Estimated by a model fitted to DFT

Calculations on the Ta<sub>2</sub>Si(101)/LaS(100) interface with ML-r2SCAN+rVV10 yield a work of separation of 2.16 J/m². With ML-r2SCAN+rVV10, we obtain for the Pm(0001)/hexagonal La(0001) interface a work of separation of 2.03 J/m². With ML-r2SCAN+rVV10, we obtain for P4mm BaTiO3(210) on Fm-3m PbS(110) a work of separation of 0.86 J/m². Calculations on the Mo<sub>2</sub>GaC(10-10)/YB<sub>12</sub>(110) interface with ML-r2SCAN+rVV10 yield a work of separation of 2.65 J/m².